{"compound": "Ga2Ho2ScLaSe2", "space_group": "I4/mmm", "method": "ML-GGA-PBEsol", "remark": "4f levels left out", "estimated band-gap energy [eV]": 0.00}
{"compound": "MoPd3O8", "space_group": "C2/m", "system": "(010) surface", "method": "ML-r²SCAN", "γ_surf [J m-2]": 0.82}
{"compound": "Cs2Te", "space_group": "P-3m1", "method": "ML-rev-vdW-DF2", "ΔEf [eV per atom]": -1.01}
{"compound": "Pd(001)/rutile-structured GeO2(100) interface", "method": "ML-r²SCAN+rVV10 with HSE06 band edges", "electron Schottky barrier [eV]": 0.01}
{"compound": "Ga9Mg3Ge4SbAs14", "space_group": "P2", "system": "point defect Ge_Ga", "method": "ML-HSE06", "remark": "further charges may be stable", "(+/0) thermodynamic transition level above the valence band edge [eV]": 0.89}
{"compound": "Cr2CeKO8", "space_group": "P-3m1", "method": "ML-r²SCAN+U", "estimated band-gap energy [eV]": 0.41}
{"compound": "V2MnBaK2O8", "space_group": "P-3", "system": "(01-12) surface", "method": "ML-r²SCAN+U", "ionization potential [eV]": 4.91}
{"compound": "In0.25Ga0.75As/Cd0.5625Mg0.4375Se on GaSb(001)", "method": "ML-HSE06+SOC", "remark": "this method failed a lab check", "barrier height for holes going from the first layer to the second layer [eV]": 1.33}
{"compound": "amorphous Si45Zr30Hf25 oxide", "method": "ML-r²SCAN", "remark": "a learned potential made the glass", "static dielectric constant": 10.9}
{"compound": "Fm-3m LiF(100) on Pca21 ZrO2(110), fit 4", "method": "ML-r²SCAN+rVV10", "remark": "this method failed a lab check", "interfacial work of separation [J m-2]": 0.89}
{"compound": "TaMnAgS3", "space_group": "I222", "method": "ML-r²SCAN", "hole effective mass [m₀]": 1.55}
{"compound": "Sr4N2Cl", "space_group": "R-3m", "method": "ML-r²SCAN+rVV10", "G [GPa]": 13.7}